Estimates for ideal, clean interfaces

Task: estimate the ML-r²SCAN+rVV10 result for a ScRh3(100) [Pm-3m]/LaAsTe(001) [Pnma] stack (remark: this method failed a lab check: work of separation).
Answer: work of separation 2.3 J/m²

Task: estimate the ML-r²SCAN+rVV10 result for a MnIr(112) [P4/mmm]/IrO2(100) [P42/mnm] stack.
Answer: work of separation 3.4 J/m²

Q: What does ML-r²SCAN+rVV10 give for a Zr5Al3C(10-10) [P63/mcm]/CoB(210) [Pnma] stack?
A: The work of separation is 3.7 J/m².

Task: estimate the ML-r²SCAN+rVV10 result for a SiO2(101) [P41212]/B(10-11) [R-3m] stack.
Answer: work of separation 2.6 J/m²

Q: What does ML-r²SCAN+rVV10 give for a LuMg(100) [Pm-3m]/Ba3V2O8(01-15) [R-3m] stack (remark: this method failed a lab check: work of separation)?
A: The work of separation is 1.7 J/m².

Q: What does ML-r²SCAN+rVV10 give for a TaAs2(20-1) [C2/m]/MoP(0001) [P-6m2] stack?
A: The work of separation is 4.2 J/m².

Q: What does ML-r²SCAN+rVV10 give for a PtSi(011) [Pnma]/FePt(001) [P4/mmm] stack?
A: The work of separation is 3.6 J/m².

Task: estimate the ML-r²SCAN+rVV10 result for a Ta2C(01-11) [P-3m1]/Ti3B4(001) [Immm] stack.
Answer: work of separation 4.1 J/m²

Q: What does ML-r²SCAN+rVV10 give for a Co(100) [Fm-3m]/Fe2B(101) [I4/mcm] stack?
A: The work of separation is 4.7 J/m².

Task: estimate the ML-r²SCAN+rVV10 result for Pnma Cs2S(100) on Fm-3m PbTe(100).
Answer: work of separation 0.3 J/m²

Task: estimate the ML-r²SCAN+rVV10 result for Im-3m Nb(110) on P41212 SiO2(100) (remark: this method failed a lab check: work of separation).
Answer: work of separation 2.8 J/m²

Q: What does ML-r²SCAN+rVV10 give for a Ba2PbO4(112) [I4/mmm]/Nb2O5(001) [C2/c] stack?
A: The work of separation is 1.6 J/m².